These calculated values have been blurred a little, so none is exact

## rutile SnO2, one H atom in an interstitial position next to interstitial H
approximate HSE06 results
E_B (neutral): -0.59 eV

## β-Si3N4, O at a site normally held by N and the H_i defect side by side
approximate HSE06 results
remark: the host may rearrange around O_N–H_i(0)
defect-pair binding energy for O_N(+1) + H_i(-1) → O_N–H_i(0): 2.8 eV

## germanium, complex of B in place of one Ge atom and N substituting for Ge
approximate HSE06 results
complex binding energy, B_Ge(-1) + N_Ge(-1) + e⁻ → B_Ge–N_Ge(-3): -0.65 eV

## 4H-SiC, one S atom in place of a host C atom immediately neighbouring one Mg atom in place of a host Si atom
approximate HSE06 results
binding energy with pair and constituents neutral: 6.35 eV

## rutile GeO2, substitutional As on the Ge sublattice next to a V_Ge vacancy
approximate HSE06 results
remark: As_Ge–v_Ge can rearrange into a lower defect; v_Ge can rearrange into a lower defect
binding energy (positive if they attract) (As_Ge(+1) + v_Ge(-3) → As_Ge–v_Ge(-2)): 1.84 eV

## quartz (SiO2) (P3221), F_O-V_Si pair
approximate HSE06 results
remark: the host may rearrange around v_Si(-2)
binding energy of the -1 complex: 5.12 eV

## rhombohedral LaAlO3 (R-3c), hafnium at an aluminum site paired with a Si_Al substitution
approximate HSE06 results
binding energy (positive if they attract) (between neutral defects): -0.06 eV

## zinc-blende GaP, complex of a single Cd atom replacing Ga and a single H interstitial at nearest-neighbour separation
approximate HSE06 results
binding energy of the complex formed via Cd_Ga(-1) + H_i(+1) → Cd_Ga–H_i(0): 0.99 eV